Estimates, from a fitted model

# ML-estimated highest zone-center phonon frequency [cm⁻¹]; ML-estimated Young's modulus [GPa]; ML-estimated enthalpy of formation [eV per atom]
NdFeCN3 is 1700 127 -0.74
RbHMo2O7 is 1700 39.9 -1.94
Yb(CoSb3)4 is 260 135 -0.26
Ca2BaMoO6 is 800 134 -2.90
K3CeBr6 is 190 18.9 -2.12
SrTeMoO6 is 920 71 -2.13
RbNi2Rh is 300 59 0.08
LuH1.96N0.017S0.003 is 1200 140 -0.72
Lu2PrTaO7 is 860 208 -3.66
BaBr0.15F1.85 is 320 63 -4.09
Zr3P2 is 380 185 -1.38
BeCe2MgO6 is 770 200 -3.41
Sr2Fe0.47Ni0.5Ti0.705Te0.235O6 is 760 192 -2.67
KSm(CO3)2 is 1500 69 -2.39
K3TiO8 is 870 47.3 -1.58
Sr6Cl4Te2 is 180 46.3 -2.15